Calculated results with some random noise added

monoclinic Ga2O3, (Li_Ga–Zn_Ga) defect complex by approximate HSE06 → (3-/2-) triple acceptor level above the valence band 2.29 eV
4H-SiC, (Be_Si–P_C) defect complex by approximate HSE06 → (-/0) acceptor level below the conduction band 3.05 eV
monoclinic HfO2, (F_O–Sr_Hf) defect complex by approximate HSE06 → binding energy Eb (Fermi level at the conduction band minimum, positive if bound) 0.82 eV
wurtzite AlN, (H_i–H_i) defect complex by approximate HSE06 → binding energy Eb (H_i• + H_i• -> (H_i–H_i)••, positive if bound) -0.46 eV
ordered Hf0.5Zr0.5O2 (space group Pc, #7), (W_Hf–Y_Zr) defect complex, ordered alloy phase by approximate HSE06 (remark: some electrons of W_Hf–Y_Zr(-5) may be the host's own; some electrons of W_Hf(-4) may be the host's own) → binding energy Eb (W_Hf′′′′ + Y_Zr′ -> (W_Hf–Y_Zr)′′′′′, positive if bound) -0.19 eV
Si-I, (Se_Si–v_Si) defect complex by approximate HSE06 → (0/+) donor level above the valence band 0.83 eV
Al2O3 (space group C2/m), Ga migration by the interstitial mechanism, θ-phase, charge +1 by approximate r2SCAN → Em along [0 1 0] 0.63 eV
wurtzite GaN (space group P63mc), interstitial H next to interstitial H by approximate HSE06 → binding energy Eb (H_i• + H_i• -> (H_i–H_i)••, positive if bound) -0.12 eV
alpha-quartz GeO2, (Y_Ge–Y_Ge) defect complex by approximate HSE06 (remark: Y_Ge–Y_Ge(-2) has rearranged away from the named sites) → (2-/0) transition level above the valence band 3.17 eV
monoclinic ZrO2 (space group P21/c), Ca on Zr's site next to Y on Zr's site by approximate HSE06 → binding energy Eb (Fermi level at the conduction band minimum, positive if bound) -0.38 eV
orthorhombic YF3, zirconium interstitial migration, q=+4 by approximate r2SCAN (remark: The lowest form's or the saddle's largest moves, in the smaller cell and then in HSE06, add up to over 0.8 Å, so HSE06's value is less sure) → Em along [0 1 0] 1.37 eV
ordered zinc-blende Si0.5Ge0.5, zinc interstitial migration, q=+2 by approximate r2SCAN → 3D migration energy barrier Em 0.12 eV
h-BN, (N_B–H_i) defect complex by approximate HSE06 (remark: some electrons of N_B–H_i(-3) may be the host's own; N_B–H_i(-3) may not be converged; the host may rearrange around N_B(-1)) → binding energy Eb (N_B′ + H_i′ + e⁻ -> (N_B–H_i)′′′, positive if bound) 2.59 eV
hexagonal La2O3, tantalum interstitial migration, q=+5 by approximate r2SCAN → E_mig within the (0 0 1) plane 1.52 eV
alpha-quartz SiO2, (v_Si–H_i) defect complex by approximate HSE06 (remark: v_Si–H_i(-1) may not be converged; the host may rearrange around v_Si(-2)) → binding energy Eb (v_Si′′ + H_i• -> (v_Si–H_i)′, positive if bound) 4.86 eV
wurtzite BeO (space group P6_3mc, #186), (B_Be–v_Be) defect complex by approximate HSE06 → binding energy Eb (Fermi level in the middle of the gap, positive if bound) 1.74 eV